Estimates for ideal, clean interfaces

According to estimated r2SCAN+rVV10, Mo(111) (Im-3m) covered by ScPt$_{3}$(110) (Pm-3m) has a work of separation of 5.2 J/m².

According to estimated r2SCAN+rVV10, Co$_{2}$FeSi(110) (Fm-3m) covered by Zr$_{3}$Te(110) (I-4) has a work of separation of 4.1 J/m².

According to estimated r2SCAN+rVV10, Pna21 BiInO3(100) on Fd-3m CoAl2O4(110) has a work of separation of 2.7 J/m².

According to estimated r2SCAN+rVV10, Bi$_{2}$OS$_{2}$(001) (P4/nmm) covered by Ir(100) (Fm-3m) (remark: this method failed a lab check: work of separation) has a work of separation of 2.3 J/m².

According to estimated r2SCAN+rVV10, Cmcm NbB(001) on I4/mmm WSi2(001) has a work of separation of 4.3 J/m².

At the estimated r2SCAN+rVV10 level, Pmmn Cu3Ge(001) on P63/mmc Ru(10-11) shows a work of separation of 3.7 J/m².

At the estimated r2SCAN+rVV10 level, La(111) on WSi2(101) (molybdenum disilicide structure) (remark: this method has passed no lab check, and failed one on pairs that react) shows a work of separation of 3.1 J/m².

At the estimated r2SCAN+rVV10 level, CuGaS$_{2}$(110) (I-42d) covered by Na(110) (Im-3m) (remark: this method failed a lab check: work of separation) shows a work of separation of 1.1 J/m².

At the estimated r2SCAN+rVV10 level, KH(100) (Fm-3m) covered by HfIr$_{3}$(111) (Pm-3m) (remark: this method failed a lab check: work of separation) shows a work of separation of 1.2 J/m².

According to estimated r2SCAN+rVV10, Ta$_{2}$GaC(0001) (P6$_{3}$/mmc) covered by MnAl(201) (P4/mmm) has a work of separation of 4.2 J/m².

At the estimated r2SCAN+rVV10 level, HoHg(111) (Pm-3m) covered by PtGe(011) (Pnma) shows a work of separation of 2.8 J/m².

According to estimated r2SCAN+rVV10, CuTe(001) (Pmmn) covered by HoHg(110) (Pm-3m) has a work of separation of 1.4 J/m².

According to estimated r2SCAN+rVV10, ZrN(100) (Fm-3m) covered by TiSi$_{2}$(010) (Cmcm) has a work of separation of 2.4 J/m².

According to estimated r2SCAN+rVV10, C2/m Pt3Si(10-1) on Cmcm HfGe2(010) has a work of separation of 3.4 J/m².

According to estimated r2SCAN+rVV10, C2/m Ni3Sn4(001) on R-3m KPrO2(0001) (remark: this method failed a lab check: work of separation) has a work of separation of 0.5 J/m².

According to estimated r2SCAN+rVV10, BaMoO$_{4}$(001) (I4$_{1}$/a) covered by NiSi$_{2}$(110) (Fm-3m) (remark: this method failed a lab check: work of separation) has a work of separation of 0.5 J/m².